Machine-learning estimates, not calculations

formula & theory & interface separation energy [J m⁻²] \\
\hline
hexagonal VB$_2$(10-12)/TaN(10-10) (P-62m) stack & ML-r2SCAN+rVV10 & 3.93 \\